Machine-learning estimates:

Crystal	Space group	Method	Result
AgBe2AlS4	Pnnm	ML-r2SCAN	E_ZPE 56.9 meV atom⁻¹
Zn2SnAs2Te	I-4m2, no. 119	ML-r2SCAN+rVV10	elastic modulus 79 GPa
ordered K0.75Na0.25Ag5Te3	Pba2, no. 32	ML-r2SCAN+rVV10	estimated minimum vertical band gap in the presence of SOC 0.30 eV
Ag2BeSiS4	I-4, no. 82	ML-r2SCAN+rVV10 and r2SCAN	vibrational frequency with the highest IR intensity 519 1/cm